# A fitted model's guesses for possibly hypothetical materials

When HgMnF4 in Cmcm is calculated with ML-r²SCAN+U, the distance to the next conduction band of its spin is 2.1 eV.
When AgNpI6 in Cmc2_1, No. 36 is calculated with ML-r²SCAN+rVV10, the distance to the next conduction band of its spin is 0.0 eV.
When CsCoZrF7 in Cmcm, No. 63 is calculated with ML-r²SCAN+U, the distance to the next conduction band of its spin is 0.0 eV.
When Ba2SrMnGe2O9 in P2_1, No. 4 is calculated with ML-r²SCAN+U, the distance to the next conduction band of its spin is 0.0 eV.
We ran ML-r²SCAN+U on Mg2MnCuCl4F4 in Cm, No. 8 and found that its distance to the next conduction band of its spin is 3.7 eV.
When Sr2CuSi2O7 in C2/c, No. 15 is calculated with ML-DFT (r2SCAN), the distance to the next conduction band of its spin is 0.4 eV.
We ran ML-r²SCAN+U+rVV10 on ThHgIrBr6 in C2/c, No. 15 and found that its distance to the next conduction band of its spin is 0.0 eV.
When MgV2In2O7 in P1 is calculated with ML-r²SCAN+U, the distance to the next conduction band of its spin is 0.1 eV.
When Ag4Ni3V2O10 in C2/m, No. 12 is calculated with ML-r²SCAN+U, the distance to the next conduction band of its spin is 0.1 eV.
When LaFeN2 in Pmmn, No. 59 is calculated with ML-DFT (r2SCAN), the distance to the next conduction band of its spin is 0.2 eV.
When ordered Cu3As4Br5.25Cl0.75O6 in Cm, No. 8 is calculated with ML-DFT (r2SCAN), the distance to the next conduction band of its spin is 0.0 eV.
We ran ML-r²SCAN+U on Li2PbMnBr6 in R3 and found that its distance to the next conduction band of its spin is 0.1 eV.